Within ML-r2SCAN, Ga5Sb12IrRhAu5 in F-43m is found to have a cohesive energy per atom with spin-orbit coupling (SOC) of 3.20 eV atom⁻¹.
Zn8Fe5Si3Ir2 in C2/m, monoclinic was studied in ML-r2SCAN, where its cohesive energy per atom with spin-orbit coupling (SOC) equals 3.55 eV atom⁻¹.
La3Co4Ga7 in P1, triclinic was studied in ML-r2SCAN, where its cohesive energy per atom with spin-orbit coupling (SOC) equals 3.92 eV atom⁻¹.
Within ML-r2SCAN, RhAu2Ga8 in C2/m, monoclinic is found to have a cohesive energy per atom with spin-orbit coupling (SOC) of 3.31 eV atom⁻¹.
Within ML-r2SCAN, SrPdF6 in R-3m is found to have a cohesive energy per atom with spin-orbit coupling (SOC) of 3.97 eV atom⁻¹.
Au2TiLa4 in P6322, hexagonal was studied in ML-r2SCAN+rVV10, where its cohesive energy per atom with spin-orbit coupling (SOC) equals 4.55 eV atom⁻¹.
Within ML-r2SCAN, VWMnCo9 in R3m, rhombohedral is found to have a cohesive energy per atom with spin-orbit coupling (SOC) of 4.72 eV atom⁻¹.
MnAu3 in R-3m, rhombohedral was studied in ML-r2SCAN, where its cohesive energy per atom with spin-orbit coupling (SOC) equals 3.68 eV atom⁻¹.
Within ML-r2SCAN, Ba4Sr6Ge15Bi5Pt20 in P-4m2, tetragonal is found to have a cohesive energy per atom with spin-orbit coupling (SOC) of 4.48 eV atom⁻¹.
Pd2Hf8Ge in C2/m, monoclinic was studied in ML-r2SCAN, where its cohesive energy per atom with spin-orbit coupling (SOC) equals 5.84 eV atom⁻¹.
Within ML-r2SCAN, Ca15As3Pd4Rh4 in C2/m, monoclinic is found to have a cohesive energy per atom with spin-orbit coupling (SOC) of 3.66 eV atom⁻¹.
Within ML-r2SCAN, Mg9Al8Zn4Ga12 in R3, rhombohedral is found to have a cohesive energy per atom with spin-orbit coupling (SOC) of 2.53 eV atom⁻¹.